## triclinic SrCaAl2Ga [No. 1]
ML-r2SCAN meta-GGA results
ħω_p: 2.8 eV

## Mg4Ni2ZnGa [R-3m]
ML-r2SCAN meta-GGA results
ħω_p: 6.2 eV

## orthorhombic Ca6Zn2Cu5Pd15 [No. 72]
ML-r2SCAN meta-GGA results
ħω_p: 3.3 eV

## tetragonal Nb2VFePt5 [No. 123]
ML-r2SCAN meta-GGA results
ħω_p: 3.7 eV

## triclinic Sc8Ge3CS4 [No. 2]
ML-r²SCAN+D4, from the Fermi surface results
mean free-carrier plasma frequency ω_pl: 2.3 eV

## triclinic Ba4Pt3Ga [No. 1]
ML-r2SCAN meta-GGA results
ħω_p: 1.9 eV

## cubic Mo3Ni2Si [No. 227]
ML-r2SCAN meta-GGA results
ħω_p: 2.2 eV

## orthorhombic MnBi3 [No. 59]
ML-r2SCAN meta-GGA results
ħω_p: 4.2 eV

## tetragonal Hf2MnCu [No. 123]
ML-r2SCAN meta-GGA results
ħω_p: 4.3 eV

## Au6Ag2Sb [Fm-3m]
ML-r2SCAN meta-GGA results
ħω_p: 6.2 eV

## monoclinic Mg2Zn6GaPd16Pt8 [No. 8]
ML-r2SCAN meta-GGA results
ħω_p: 3.7 eV

## V12AlGe3 [Pmmm]
ML-r2SCAN meta-GGA results
ħω_p: 2.4 eV

## Ir5PdTe8 [F-43m]
ML-r2SCAN meta-GGA results
ħω_p: 2.4 eV

## monoclinic FePd2H8 [No. 12]
ML-r²SCAN+U results
ħω_p: 3.2 eV

## hexagonal TaIrGa [No. 187]
ML-r2SCAN meta-GGA results
ħω_p: 5.9 eV

## orthorhombic Mg16Zr15Sc5Zn4 [No. 21]
ML-r2SCAN meta-GGA results
ħω_p: 1.9 eV